Surrogate-model predictions

Q: What does ML-r²SCAN+rVV10 give for cubic ruthenium aluminide (111)/AlB2-type yttrium disilicide (10-11)?
A: The work of separation per unit area is 4.7 J/m^2.

Task: estimate the ML-r²SCAN+rVV10 result for cubic Mo3Ga (100)/trigonal titanium diselenide (0001).
Answer: work of separation per unit area 1.9 J/m^2

Q: What does ML-r²SCAN+rVV10 give for rhombohedral yttrium oxyfluoride (0001)/orthorhombic silver thiophosphate (010)?
A: The work of separation per unit area is 0.4 J/m^2.

Q: What does ML-r²SCAN+rVV10 give for I4/mmm In(101) on Pm-3m BaMoO3(110)?
A: The work of separation per unit area is 0.8 J/m^2.

Task: estimate the ML-r²SCAN+rVV10 result for Bi(0001) on TiSi(001) (FeB structure) (remark: this method has passed no lab check, and failed one on pairs that react).
Answer: interface separation energy 1 J/m^2

Task: estimate the ML-r²SCAN+rVV10 result for hexagonal molybdenum mononitride (10-10)/cubic SiGe (110) (remark: this method failed a lab check: work of separation).
Answer: work of separation per unit area 2.9 J/m^2

Task: estimate the ML-r²SCAN+rVV10 result for tetragonal zinc tin arsenide (110)/tetragonal cadmium tin arsenide (110).
Answer: work of separation per unit area 1.5 J/m^2

Task: estimate the ML-r²SCAN+rVV10 result for cubic ScPt (110)/monoclinic yttrium orthosilicate (20-1) (remark: this method failed a lab check: work of separation).
Answer: work of separation per unit area 1.5 J/m^2